compound & method & remark & n-type Schottky barrier height [eV] \\
\hline
Re(0001)/1L-antimonene contact & ML-r²SCAN+rVV10 with HSE06 band edges & this method failed a lab check & 0.76 \\
monolayer ZrS2 on Ag(110) & ML-r²SCAN+rVV10 with HSE06 band edges & this method failed a lab check & 0.29 \\
NiTe$_2$/1L-HfS$_2$ contact & ML-r²SCAN+rVV10 with HSE06 band edges & this method failed a lab check & 0.28 \\
IrO$_2$(110)/1L-HfSe$_2$ contact & ML-r²SCAN+rVV10 with HSE06 band edges & this method failed a lab check & 0.87 \\
Zr(0001)/1L-InSe contact & ML-r²SCAN+rVV10 with HSE06 band edges & this method failed a lab check & 0.98 \\
monolayer PdS2 on RuAl(110) & ML-r²SCAN+rVV10 with HSE06 band edges & this method failed a lab check & 0.83 \\
VTe$_2$/1L-HfSe$_2$ contact & ML-r²SCAN+rVV10 with HSE06 band edges & this method failed a lab check & 0.27 \\
Ga(010)/1L-MoSSe (S side down) contact & ML-r²SCAN+rVV10 with HSE06 band edges & this method failed a lab check & 0.42 \\
Fe(100)/1L-WS$_2$ contact & ML-r²SCAN+rVV10 with HSE06 band edges & this method failed a lab check & 0.49 \\
Td-MoTe$_2$/1L-MoSe$_2$ contact & ML-r²SCAN+rVV10 with HSE06 band edges & this method failed a lab check & 0.94 \\
RhTe$_2$/1L-MoSSe (Se side down) contact & ML-r²SCAN+rVV10 with HSE06 band edges & this method failed a lab check & 1.19 \\
Ta(100)/1L-MoTe$_2$ contact & ML-r²SCAN+rVV10 with HSE06 band edges & this method failed a lab check & 0.67 \\
Sn(101)/1L-h-BN contact & ML-r²SCAN+rVV10 with HSE06 band edges & this method failed a lab check & 2.82 \\
VTe$_2$/1L-WS$_2$ contact & ML-r²SCAN+rVV10 with HSE06 band edges & this method failed a lab check & 1.06 \\
monolayer ZrS3 on AuAl2(111) & ML-r²SCAN+rVV10 with HSE06 band edges & this method failed a lab check & 0.18 \\
Ti$_3$C$_2$Cl$_2$/1L-WSi$_2$N$_4$ contact & ML-r²SCAN+rVV10 with HSE06 band edges & this method failed a lab check & 1.90 \\
Pb(100)/1L-antimonene contact & ML-r²SCAN+rVV10 with HSE06 band edges & this method failed a lab check & 0.68 \\
Cr(110)/1L-GaSe contact & ML-r²SCAN+rVV10 with HSE06 band edges & this method failed a lab check & 0.93 \\
AuAl$_2$(111)/1L-antimonene contact & ML-r²SCAN+rVV10 with HSE06 band edges & this method failed a lab check & 0.73 \\
monolayer PdS2 on AuAl2(111) & ML-r²SCAN+rVV10 with HSE06 band edges & this method failed a lab check & 0.65 \\
RuAl(110)/1L-GaSe contact & ML-r²SCAN+rVV10 with HSE06 band edges & this method failed a lab check & 1.00 \\
Td-WTe$_2$/1L-BiOBr contact & ML-r²SCAN+rVV10 with HSE06 band edges & this method failed a lab check & -0.16 \\
VTe$_2$/1L-SnO contact & ML-r²SCAN+rVV10 with HSE06 band edges & this method failed a lab check & 2.52 \\
Zn(0001)/1L-ZrNCl contact & ML-r²SCAN+rVV10 with HSE06 band edges & this method failed a lab check & 0.20 \\